All values below are estimates from a machine-learned model of what the named method would give, not calculations or measurements. Some random noise has been added.

In the case of the Er5Si3/Ge(111) heterointerface hosting substitutional Bi (remark: an idealized interface), the segregation energy from ML-r²SCAN is -2.39 eV.
When the O interstitial at the junction of Sb and Si(111) (remark: an idealized interface) is treated with ML-r²SCAN, the best-site segregation energy is -0.24 eV.
Modelling P substituting for Si in the interfacial region of HfGe2/Si(001) (remark: an idealized interface) with ML-r²SCAN, one finds that the bulk-to-interface segregation energy is -0.9 eV.
Based on ML-r²SCAN, the minimum segregation energy (interface minus semiconductor interior, at the most favourable site) for Al on a host lattice site sitting between the Ni2Ga3 (relaxed from COD 7221118) film and the Si(001) surface (remark: an idealized interface) is estimated at about -1.2 eV.
Within ML-r²SCAN, the interface segregation energy (referenced to the dopant inside the semiconductor, negative if the best interface site attracts it) for Ca2In on Ge(110) with Al occupying one Ge site at the interface (remark: an idealized interface) comes to about -0.8 eV.
ML-r²SCAN segregation energy (best interface site versus semiconductor bulk, negative values favour pile-up) for one Li atom in an interstitial position at the plane of contact between Zr5Ge3 (Mn5Si3 type) and Si(110) (remark: an idealized interface): about -0.68 eV.
The predicted best-site segregation energy (interface minus semiconductor interior) for ScSn2 on Si(110) with an extra Hf atom between lattice sites at the interface (remark: an idealized interface), using ML-r²SCAN, is about -2.1 eV.
Modelling the Sn_Si substitutional defect placed at the Zr5Ge3 (Mn5Si3 type)-on-Si(111) interface (remark: an idealized interface) with ML-r²SCAN, one finds that the segregation energy per atom (most stable interface position minus a position inside the semiconductor) is -0.06 eV.
Evaluating the solute segregation energy (energy with the dopant at its preferred interface site less that with it in the semiconductor) for the LaB6/Si(001) heterointerface hosting an extra Zr atom between lattice sites (remark: an idealized interface) with ML-r²SCAN gives -2.7 eV.
